Surrogate-model predictions

monoclinic hafnium oxide (#14), In–Co defect pair (In_{Hf}–Co_{i}) | estimated HSE (remark: shallow levels aren't counted) | transition level ε(−/0) measured from the VBM: 4.28 eV
SiC (P63mc), S migration by the vacancy mechanism, 4H, on Si's site, paired with a vacancy of Si, charge 0 | ML-estimated HSE | migration barrier: 5.53 eV